A machine-learned model estimated all of the following values to approximate the stated functional; they are not calculations or measurements. Some random noise has been added.

In this work, the relaxed work of separation for N-terminated Ta2N(-12-11) covered first with 5.9 atoms/nm² of oxygen and then with Nb(110) (remark: this method has passed no lab check, and failed one on pairs that react) at the ML-predicted r2SCAN+rVV10 level is 3.00 J/m².
This section concerns the AgMg(110)/MoB2(10-14) stack with 4.3 atoms of sulfur per square nanometre between the layers (remark: this method has passed no lab check, and failed one on pairs that react), whose relaxed separation work in ML-predicted r2SCAN+rVV10 is 1.8 J/m².
Note on the Tl(0001)/W2C(111) interface after the addition of silicon at a dose of 6.1e14 cm^-2 (remark: not checked against measurements): separation energy per unit area (after relaxation, impurity kept on the side that minimizes the energy) with ML-predicted r²SCAN is 0.7 J/m².
In the ML-predicted r2SCAN+rVV10 description of CaO(001) coated with TiAl(101), with 4.4 atoms/nm² of fluorine at the boundary (remark: this method failed a lab check: a work of adhesion's change between two substrates), the relaxed separation energy per unit area is 0.9 J/m².
Modelling C54-structured TiSi2(010) coated with Os(0001), with fluorine at 0.38 monolayer coverage at the boundary (remark: not checked against measurements) with ML-predicted r²SCAN, one finds that the work of separation after relaxation is 1.9 J/m².
ML-predicted r2SCAN+rVV10 work of separation (relaxed separated slabs minus the joined interface, per unit area, with the impurity on its preferred side) for the Ag(111)/SrO-terminated SrTiO3(001) boundary decorated with 7.7 atoms of fluorine per square nanometre (remark: this method failed a lab check: a work of adhesion's change between two substrates): about 1.4 J/m².
Property: relaxed separation work; system: IrO2(101) covered first with a sheet density of 4.1e14 nitrogen atoms per cm² and then with Ir(001) (remark: this method has passed no lab check, and failed one on pairs that react); ML-predicted r2SCAN+rVV10 value: 3.0 J/m².
The relaxed separation work that ML-predicted r²SCAN assigns to ZnGa2O4(001) coated with Ir(111), with 5.8e14 atoms/cm² of carbon at the boundary (remark: not checked against measurements) is about 0.5 J/m².
What does ML-predicted r²SCAN give for the impurity-modified work of separation of Ni(111) bonded to β-silicon nitride-structured Si3N4(0001) with sulfur at 0.56 monolayer coverage in between (remark: not checked against measurements)? about 0.30 J/m².
The ML-predicted r²SCAN data give the film-substrate work of separation (including relaxation, with the impurity remaining on the surface where it is more stable) for Cr(110) on VSi-terminated V3Si(001) with carbon at a coverage of 1.08 ML between them (remark: not checked against measurements) as 4.23 J/m².
Estimated relaxed interfacial work of separation for a film of Mo(110) on tetragonal zirconia-structured HfO2(101) with an amount of oxygen equivalent to 1 ML at the interface (remark: this method failed a lab check: a work of adhesion's change between two substrates) (ML-predicted r2SCAN+rVV10): 0.47 J/m².
What does ML-predicted r2SCAN+rVV10 give for the relaxed work of separation (impurity left on the energetically preferred surface) of Co(0001) bonded to BaO(001) with 3.9 atoms/nm² of zirconium in between (remark: this method failed a lab check: a work of adhesion's change between two substrates)? 1.5 J/m².
[ML-predicted r²SCAN] The relaxed separation work (lower of the values for leaving the impurity on the film or on the substrate) for the interface between Ca(111) and Al-terminated Ti2AlC(0001) containing boron at 7.2 atoms per nm² (remark: not checked against measurements) is about 1.5 J/m².
For a system consisting of NbB(111) coated with Zn(0001), with an amount of hydrogen equivalent to 0.57 ML at the boundary (remark: not checked against measurements), the ML-predicted r²SCAN relaxed separation energy per unit area is 1.1 J/m².
The ML-predicted r²SCAN separation energy per unit area (after relaxation, impurity kept on the side that minimizes the energy) for Pt(001)/SrMoO4(112) with oxygen impurities at 1.2e15 cm⁻² between film and substrate (remark: not checked against measurements) is 0.05 J/m².
Entry for the interface between K(110) and MoC(10-11) containing 1.00 ML of fluorine (remark: this method has passed no lab check, and failed one on pairs that react): ML-predicted r2SCAN+rVV10 impurity-modified work of separation = 0.79 J/m².
